ML-r²SCAN gives ScNi2Rh3 (Cmmm) a maximum Drude plasma frequency of 5.07 eV.
ML-r²SCAN predicts that Zr3Sb2AsSe3 (Cm) has a maximum Drude plasma frequency of 3.76 eV.
ML-r²SCAN predicts that Sn₂₃Rh₃₆Ru (R3) has a maximum Drude plasma frequency of 2.09 eV.
ML-r²SCAN gives TlNa (Cmce) a maximum Drude plasma frequency of 3.37 eV.
ML-r²SCAN predicts that Ir₂Mg₂SrB (P4/mmm) has a maximum Drude plasma frequency of 4.09 eV.
ML-r²SCAN gives Fe₂ScTa (P4mm) a maximum Drude plasma frequency of 3.26 eV.
ML-r²SCAN predicts that Mg6Zn7Pd2Pt5 (F222) has a maximum Drude plasma frequency of 5.76 eV.
ML-r²SCAN predicts that Ca2Pd3Zn (P63/mmc) has a maximum Drude plasma frequency of 4.47 eV.
ML-r²SCAN predicts that W₅V₆Ta (Immm) has a maximum Drude plasma frequency of 7.14 eV.
ML-r²SCAN gives ScZrTa₄ (P4/mmm) a maximum Drude plasma frequency of 5.33 eV.
ML-r²SCAN gives Bi₄SbTe₂Se (P2/m) a maximum Drude plasma frequency of 6.30 eV.
ML-r²SCAN gives Al₅Y₃Ba₂Ge (P6/mmm) a maximum Drude plasma frequency of 2.54 eV.